Read every value below as a machine-learned estimate of what the stated method would give, not as a calculation or measurement. Some random noise has been added.

Method: ML-predicted HSE06; property: neutral-state binding energy; structure: O at an interstitial site adjacent to one Al atom in place of a host Si atom in Si3N4 (P63/m); value: 1.31 eV.
Property: relaxed separation work; system: W(110) bonded to B-ended aluminium diboride-type ScB2(11-21) with H at 0.25 monolayer coverage in between (remark: this method has passed no lab check, and failed one on pairs that react); ML-predicted r2SCAN+rVV10 value: about 4.60 J/m².
The ML-predicted r2SCAN+rVV10 value of the relaxed work of separation for Cu(111) in contact with Y2O3(110) (bixbyite structure) across an interface containing C at a coverage of 0.36 ML (remark: this method failed a lab check: a work of adhesion's change between two substrates) is about 1.09 J/m².
Our ML-predicted r2SCAN estimate of the bulk-to-interface segregation energy for the In-on-Si substitution located at the Si(111)/Ti3Pt5 boundary (remark: an idealized interface) is -0.9 eV.
Here the dopant segregation energy for the B_i defect at the Ca5Si3/Ge(111) interface (remark: an idealized interface) is given by ML-predicted r2SCAN as -3.4 eV.
ML-predicted HSE06 puts the defect-pair binding energy for a single Ca atom replacing Si paired with B at a site normally held by Ge at nearest-neighbour distance in SiGe, ordered as zinc blende (the real alloy is random) (remark: all defects neutral) at 1.2 eV.
ML-predicted HSE06 | a single In atom replacing Si and an interstitial Mn atom side by side in β-Si3N4 | pair binding energy (neutral charge states, negative if unbound) | about 4.53 eV
In the ML-predicted r2SCAN description of interstitial F in the interfacial region of MoIr3 (relaxed from COD 1523680)/SiGe(001) (remark: an idealized interface), the bulk-to-interface transfer energy (dopant energy at the best interface site minus that in the semiconductor) is -1.4 eV.
Our ML-predicted r2SCAN estimate of the bulk-to-interface segregation energy for Mn at an interstitial site at the Zr2Si (relaxed from COD 2310931)/Si(111) interface (remark: an idealized interface) is -1.5 eV.
If you need the pair binding strength (energy by which the neutral pair lies below its separate neutral constituents) for a complex of one Mo atom in place of a host Ge atom and a vacancy at nearest-neighbour separation in Ge, ML-predicted HSE06 gives 1.5 eV.
What does ML-predicted HSE06 give for the neutral-pair binding energy (positive when the pair is more stable than its separate neutral parts) of the F_O substitutional defect adjacent to As substituting for O in rutile TiO2? about 0.9 eV.
For reference, the ML-predicted HSE06 defect binding energy (pair and separate parts all uncharged, positive means bound) for one Ta atom in place of a host Ti atom next to Si occupying one O site in TiO2 (I41/amd) is about 0.56 eV.
If you need the interfacial work of separation for the Sn(100)/Si-ended 312 MAX-type Ti3SiC2(0001) interface after the addition of 2.1e14 atoms/cm² of Al (remark: this method has passed no lab check, and failed one on pairs that react), ML-predicted r2SCAN+rVV10 gives 1.26 J/m².
Evaluating the neutral-pair binding energy (positive when the pair is more stable than its separate neutral parts) for SiGe (F-43m) containing F at a site normally held by Si and interstitial W as nearest neighbours with ML-predicted HSE06 gives 2.27 eV.
Density functional theory with ML-predicted r2SCAN puts the segregation energy per atom (most stable interface position minus a position inside the semiconductor) for the HfGe2 (C49)/Ge(001) interface with a single vanadium interstitial (remark: an idealized interface) at -2.2 eV.
In the ML-predicted r2SCAN description of substitutional Bi where V5Si3 meets Ge(001) (remark: an idealized interface), the segregation energy (best interface site versus semiconductor bulk, negative values favour pile-up) is -1.02 eV.
Within ML-predicted r2SCAN, the interface segregation energy (referenced to the dopant inside the semiconductor, negative if the best interface site attracts it) for N on the Ge sublattice at an interface site in the Ag (fcc)/Ge(001) stack (remark: an idealized interface) comes to about -0.9 eV.
The table lists the ML-predicted HSE06 binding energy (drop in energy from two distant neutral defects to one neutral pair) for one Pd atom in an interstitial position paired with one F atom in an interstitial position at nearest-neighbour distance in bulk hexagonal BN as 3.55 eV.
